# Approximate values from a learned model for known or invented materials (not first-principles results)

Formula & Symmetry & Case & Method & Result \\
\hline
Zn$_{3}$Sb$_{2}$As$_{4}$ & P2$_{1}$ & 300 K & ML-r²SCAN & lattice thermal conductivity κ$_{pure}$ of isotopically pure material 4.8 W/m-K \\
CaGa$_{2}$O$_{4}$ & Pnma & 300 K & ML-r²SCAN & lattice thermal conductivity κ$_{pure}$ of isotopically pure material 8.0 W/m-K \\
Mn3O4 & P42/mbc & at 300 K & ML-r²SCAN & lattice thermal conductivity κ$_{pure}$ of isotopically pure material 11.5 W/m-K \\
Rb2K2RuO4 & C2/m & at 300 K & ML-r²SCAN & lattice thermal conductivity κ$_{pure}$ of isotopically pure material 1.53 W/m-K \\
TiSiTe$_{4}$ & Cmc2$_{1}$ & - & ML-r²SCAN+rVV10 & r2SCAN-BTE orientationally averaged lattice thermal conductivity at 300 K in the isotopically pure limit 4.3 W/m-K \\
SrGa$_{2}$O$_{4}$ & Cmcm & - & ML-r²SCAN & r2SCAN-BTE orientationally averaged lattice thermal conductivity at 300 K in the isotopically pure limit 3.7 W/m-K \\
CdIn$_{6}$SnP$_{8}$ & F-43m & - & ML-r²SCAN+rVV10 & r2SCAN-BTE orientationally averaged lattice thermal conductivity at 300 K in the isotopically pure limit 31.8 W/m-K \\
Sb$_{3}$AsTe$_{6}$ & P2$_{1}$/m & 300 K & ML-r²SCAN & lattice thermal conductivity κ$_{pure}$ of isotopically pure material 0.58 W/m-K \\
Sc$_{3}$Ga$_{5}$CO$_{14}$ & P321 & 300 K & ML-r²SCAN & lattice thermal conductivity κ$_{pure}$ of isotopically pure material 2.66 W/m-K \\
Rb$_{2}$NiS$_{16}$ & P-4b2 & temperature: 300 & ML-r²SCAN+rVV10 & r2SCAN-BTE orientationally averaged lattice thermal conductivity at 300 K in the isotopically pure limit 0.37 W/m-K \\
ZnAl$_{2}$GeAs$_{4}$ & P-42m & 300 K & ML-r²SCAN & lattice thermal conductivity κ$_{pure}$ of isotopically pure material 33 W/m-K \\
KAgReCl6 & P-31c & at 300 K & ML-r²SCAN+rVV10 & lattice thermal conductivity κ$_{pure}$ of isotopically pure material 0.50 W/m-K \\
MgZnTeS & R3m & - & ML-r²SCAN & r2SCAN-BTE orientationally averaged lattice thermal conductivity at 300 K in the isotopically pure limit 15.7 W/m-K \\
Ag$_{2}$GeS$_{3}$ & Cmc2$_{1}$ & temperature: 300 & ML-r²SCAN & r2SCAN-BTE orientationally averaged lattice thermal conductivity at 300 K in the isotopically pure limit 0.44 W/m-K \\
HgAl(PO$_{4}$)F & C2/c & 300 K & ML-r²SCAN & lattice thermal conductivity κ$_{pure}$ of isotopically pure material 3.8 W/m-K \\
K$_{3}$NaCr$_{12}$Si$_{8}$O$_{36}$ & P2$_{1}$/c & 300 K & ML-r²SCAN & lattice thermal conductivity κ$_{pure}$ of isotopically pure material 7.1 W/m-K \\
Li$_{5}$Al$_{15}$Sn$_{2}$Ge$_{3}$Sb$_{10}$ & P2$_{1}$/m & 300 K & ML-r²SCAN & lattice thermal conductivity κ$_{pure}$ of isotopically pure material 3.4 W/m-K \\
Sc$_{2}$PoS$_{2}$ & R-3m & temperature: 300 & ML-r²SCAN+rVV10 & r2SCAN-BTE orientationally averaged lattice thermal conductivity at 300 K in the isotopically pure limit 4.9 W/m-K \\
CsAuS$_{2}$ & Cmcm & 300 K & ML-r²SCAN & lattice thermal conductivity κ$_{pure}$ of isotopically pure material 1.85 W/m-K \\
LaFeTeO6 & P6322 & temperature: 300 & ML-r²SCAN & r2SCAN-BTE orientationally averaged lattice thermal conductivity at 300 K in the isotopically pure limit 7.2 W/m-K \\
Sc3GaO6 & Cmc21 & at 300 K & ML-r²SCAN & lattice thermal conductivity κ$_{pure}$ of isotopically pure material 4.5 W/m-K \\
NaMgSb & F-43m & 300 K & ML-r²SCAN+rVV10 & lattice thermal conductivity κ$_{pure}$ of isotopically pure material 5.4 W/m-K \\
CaPtO$_{3}$ & R3c & temperature: 300 & ML-r²SCAN & r2SCAN-BTE orientationally averaged lattice thermal conductivity at 300 K in the isotopically pure limit 16.8 W/m-K \\
TlAgTeO$_{3}$ & Iba2 & temperature: 300 & ML-r²SCAN & r2SCAN-BTE orientationally averaged lattice thermal conductivity at 300 K in the isotopically pure limit 0.53 W/m-K \\